Properties predicted by machine learning for possibly hypothetical materials (not simulated directly)

At the ML-r2SCAN level, the sodium barium niobium oxide NaBa$_2$Nb$_3$O$_{10}$ (P1) shows a formation enthalpy of -3.0 eV/atom. According to ML-r2SCAN+rVV10, RbIBr$_4$ (C2/c) has a bulk modulus B$_0$ of 12 GPa.